Rough figures, taken from calculations and perturbed at random

approximate HSE06 run on 4H-SiC (P63mc), complex of the As-on-Si substitution and the F interstitial at nearest-neighbour separation finished: energy gain upon As_Si(+1) + F_i(-1) → As_Si–F_i(0) = 0.29 eV
approximate HSE06 run on HfZrO4 (Pc), silicon replacing a hafnium atom paired with a Ta_Hf substitution, an ordered alloy finished: charge-neutral pair binding energy = 0.54 eV
approximate HSE06 run on diamond cubic Si (Fd-3m), nearest-neighbor pair of Te substituting for Si and a Sb_Si substitution finished: binding energy of the pair in charge state 0 = 0 eV
approximate HSE06 run on α-Al2O3, Cl-on-O substitution in the first coordination shell of the Y-on-Al substitution (remark: the host may rearrange around Cl_O–Y_Al(-1); the host may rearrange around Cl_O(-1)) finished: binding energy (positive if they attract) (Fermi level at the conduction band's bottom) = 0.32 eV
approximate HSE06 run on beta-Ga2O3 (C2/m), Si atom occupying a Ga site beside C substituting for O finished: defect-pair binding energy for C_O(-2) + Si_Ga(+1) → C_O–Si_Ga(-1) = 0.68 eV
approximate HSE06 run on polar orthorhombic HfO2, substitutional strontium on the hafnium sublattice beside nitrogen substituting for oxygen finished: charge-neutral pair binding energy = 2.39 eV
approximate HSE06 run on crystalline InGaZnO4, with Ga and Zn ordered in rows, substitutional tungsten on the indium sublattice paired with a V_Zn vacancy (remark: the host may rearrange around v_Zn(0)) finished: binding energy in the neutral charge state = 5.24 eV
approximate HSE06 run on germanium, As replacing a Ge atom paired with a P_Ge substitution finished: binding energy, neutral complex from neutral partners = -0.35 eV
approximate HSE06 run on zinc-blende GaAs, Mg substituting for Ga next to one Li atom in an interstitial position finished: stabilization energy of the pair in Mg_Ga(-1) + Li_i(+1) → Mg_Ga–Li_i(0) = 0.31 eV
approximate HSE06 run on bixbyite In2O3, C_O-Ti_In pair finished: binding energy associated with C_O(+2) + Ti_In(+1) + e⁻ → C_O–Ti_In(+2) = 0.05 eV
approximate HSE06 run on rock-salt MgO, complex of a N atom occupying an O site and Na replacing a Mg atom finished: charge-neutral pair binding energy = 2.09 eV
approximate HSE06 run on wurtzite AlN, H interstitial next to the Ti_Al substitutional defect finished: binding energy of the complex formed via Ti_Al(+1) + H_i(-1) → Ti_Al–H_i(0) = 1.09 eV
approximate HSE06 run on wurtzite GaN, complex of the B-on-Ga substitution and S substituting for N at nearest-neighbour separation finished: binding energy evaluated at mid-gap = 0.58 eV
approximate HSE06 run on 2H-WS2 (P63/mmc), C occupying one S site and Ta at a site normally held by W side by side finished: binding energy in the neutral charge state = 0 eV
approximate HSE06 run on α-quartz SiO2, nearest-neighbor pair of the oxygen vacancy and phosphorus at a silicon site (remark: the host may rearrange around P_Si–v_O(+2)) finished: binding energy of the +2 complex = 0.44 eV
approximate HSE06 run on cubic Y2O3 (Ia-3), O_i defect directly beside an extra O atom between lattice sites finished: binding energy with pair and constituents neutral = 0 eV